ML-r2SCAN+rVV10 with HSE06 band edges gives osmium diantimonide (110) on top of trigonal silica (01-11) a conduction band lineup (OsSb2 measured from SiO2) of -3.64 eV.

ML-r2SCAN+rVV10 with HSE06 band edges predicts that R-3c RhF3(0001) on C2/c SnNb2O6(001) has a conduction band lineup (RhF3 measured from SnNb2O6) of -0.08 eV.

ML-r2SCAN+rVV10 with HSE06 band edges gives sodium fluoride (100) on top of rhombohedral gallium oxide (10-11) a conduction band lineup (NaF measured from Ga2O3) of 2.42 eV.

ML-r2SCAN+rVV10 with HSE06 band edges predicts that strontium hafnate (101) on top of tin dioxide (100) has a conduction band lineup (SrHfO3 measured from SnO2) of 3.85 eV.

ML-r2SCAN+rVV10 with HSE06 band edges predicts that lead selenide (100) on top of aluminum fluoride (10-14) has a conduction band lineup (PbSe measured from AlF3) of -2.41 eV.

ML-r2SCAN+rVV10 with HSE06 band edges predicts that Pnma YScO3(100) on R-3m CdCN2(01-12), fit 2 has a conduction band lineup (YScO3 measured from CdCN2) of 1.59 eV.

ML-r2SCAN+rVV10 with HSE06 band edges predicts that R-3m Sr3P2O8(0001) on R-3c NdAlO3(01-12) (remark: 4f levels left out) has a conduction band lineup (Sr3P2O8 measured from NdAlO3) of 0.72 eV.

ML-r2SCAN+rVV10 with HSE06 band edges predicts that Pmc21 AlGaN2(010) [wurtzite (10-10)] on F-43m InP(110) has a conduction band lineup (AlGaN2 measured from InP) of 1.58 eV.